These calculated values have been blurred a little, so none is exact.

In the approximate HSE06 description of the carbon–hydrogen complex (C_O–H_i) in low quartz (silica) (remark: the host may rearrange around C_O–H_i(-3); C_O–H_i(-3) may not be converged; at or just beyond a band edge in HSE06), the (-/3-) thermodynamic transition level above the valence band edge is 8.29 eV.
Checked the approximate r2SCAN band offset shift (Al0.5Ga0.5As − GaAs) for Bi in place of As at the interface of Al0.5Ga0.5As on GaAs(001) (1.56×10¹⁴ per cm²) and got 0.0 eV.
Approximate HSE06 puts the binding energy of the complex for neutral pair from neutral constituents (positive means attraction) for N on O's site next to Zr on Al's site in α-Al2O3 (R-3c) at about 4.35 eV.
The entry for O as an interstitial at the interface of Si0.75Ge0.25 on Si(110) (0.6×10¹⁴ per cm²) (remark: the alloy is an ordered stand-in) records the approximate r2SCAN E_seg (from bulk Si) as -0.04 eV.
For Si-site Ga at the junction of amorphous Ti0.50(Si,Ge)0.50 with Si0.5Ge0.5 (sample no. 13, layer 3, site no. 1, local environment: 1 Ge, 3 Si), approximate HSE06 (Ansatz, unrelaxed) gives the E_seg relative to the bulk as about -0.2 eV.
What does approximate r2SCAN give for the shift in band alignment of GaAs with respect to germanium of substitutional Sn on the Ge site at the GaAs/Ge(110) interface (at a coverage of 0.73 × 10¹⁴ atoms cm⁻²)? 0.02 eV.
At the approximate r²SCAN (Ansatz, relaxing) level, the grain boundary segregation energy per defect for a Σ19(331) grain boundary in copper with interstitial carbon at site 1 and sulfur replacing the host atom at the spacious site is -0.42 eV.
The approximate r2SCAN result for the 3D migration barrier of migration of the Sn_Ni–V_Ni pair in fcc nickel (Fm-3m) is about 1.6 eV.
As for O on N's site next to a vacancy of B in BN (F-43m), the binding energy of the complex for neutral pair from neutral constituents (positive means attraction) with approximate HSE06 comes out at about 5.74 eV.
The approximate HSE06 functional places the (2-/3-) thermodynamic transition level above the valence band edge for the boron vacancy (V_B) in cubic boron arsenide at 2.5 eV.
Next is the carbon–magnesium complex (C_N–Mg_B) in cubic boron nitride, where approximate HSE06 puts the binding energy of the complex for neutral pair from neutral constituents (positive means attraction) at 1.7 eV.
